Rough figures, taken from calculations and perturbed at random.

Turning to a Σ5 (100) twist grain boundary in Cu with vacancies at both the loose site and the tight site, the approximate r2SCAN meta-GGA ΔE_seg per defect amounts to about -0.46 eV.
At the approximate r2SCAN+rVV10 level, the work of separation for P-3m1 Ag2F(10-10) with a P6_3/mmc RhTe(10-10) overlayer is 1.19 J m-2.
For reference, the approximate HSE06 hybrid DFT association energy (positive if bound) for neutral pair from neutral constituents for the Y_Al–B_Al complex in wurtzite aluminium nitride (P6_3mc, no. 186) is about 1.38 eV.
In the case of the H_i–N_O complex in alpha-aluminium oxide (R-3c, no. 167), the (2-/0) defect level above the top of the valence band from approximate HSE06 hybrid DFT is about 6.19 eV.
Turning to the Va_P–O_P complex in ZB indium(III) phosphide (remark: the host may rearrange around O_P–v_P(0)), the approximate HSE06 hybrid DFT association energy (positive if bound) for neutral pair from neutral constituents amounts to about 0.45 eV.
The value we adopt for the approximate HSE06 hybrid DFT energy for Si-site substitution in the Si0.75Ge0.25 interior with respect to the main interfacial site of Al_Ge or Al_Si at the Si0.75Ge0.25/Si(001) interface (impurity sheet density 1.69×10¹⁴ cm⁻²) (remark: the alloy is an ordered stand-in) is -0.04 eV.
Next is N on O's site next to Y on Zr's site in HfZrO4 (Pc, an ordered alloy), where approximate HSE06 hybrid DFT puts the metastable (2-/-) defect level above the top of the valence band at about 1.8 eV.
What does approximate r2SCAN meta-GGA give for the segregation energy E_seg from the Al0.5Ga0.5As interior of Sn in place of Al or Ga at the interface of Al0.5Ga0.5As on GaAs(001) (1.56×10¹⁴ per cm²)? about 0.01 eV.
Method: approximate r2SCAN meta-GGA; property: segregation energy from bulk Si; structure: the chlorine interstitial defect at the interface formed by Si0.5Ge0.5 on the (001) face of silicon (impurity sheet density 1.69×10¹⁴ cm⁻²) (remark: the alloy is an ordered stand-in); value: about -0.07 eV.
The approximate HSE06 hybrid DFT association energy (positive if bound) for C_O^2+ + Sr_Hf^2- → (C_O–Sr_Hf)^0 for the Sr_Hf–C_O complex in ordered Hf0.5Zr0.5O2 (Pc, no. 7, ordered alloy) is 1.58 eV.
What does approximate r2SCAN meta-GGA give for the migration barrier in all three dimensions of Va_O-mediated F_O diffusion in zircon-type ZrSiO4 (q=+3) (remark: The r2SCAN search in 324 sites also met a path whose top is at only about 2.3 eV)? about 2.4 eV.
When Pnma SrH2(100) with a Pnma Sb2S3(100) overlayer is treated with approximate r2SCAN+rVV10, the work of separation is about 0.50 J m-2.
Within approximate HSE06 hybrid DFT, the association energy (positive if bound) for neutral pair from neutral constituents for C on S's site next to P on S's site in 2H-MoS2 (P63/mmc) comes to 0.83 eV.
The (3-/-) defect level below the bottom of the conduction band that approximate HSE06 hybrid DFT assigns to the H_i–Ca_Hf complex in monoclinic hafnium dioxide (P2_1/c, no. 14) is about 1.22 eV.
Density functional theory with approximate r2SCAN+rVV10 with HSE06 band edges puts the electron Schottky barrier for Pd(111) bonded to KTaO3(110) at about -0.15 eV.
In approximate r2SCAN+rVV10 with HSE06 band edges, the conduction band offset (film relative to the substrate) associated with P63/mmc MoTe2(0001) on P42/mnm ZnF2(100) is -0.2 eV.
Within approximate r2SCAN meta-GGA, the segregation energy from bulk Si for the Ge/Si(001) heterojunction with O incorporated interstitially at the interface (impurity sheet density 1.69×10¹⁴ cm⁻²) (remark: a nearly equal site gives another shift) comes to about -0.04 eV.
For C on O's site next to C on O's site in alpha-Al2O3 (R-3c) (remark: a level of C_O–C_O may be missing), approximate HSE06 hybrid DFT gives the (2-/-) defect level above the top of the valence band as 5.07 eV.
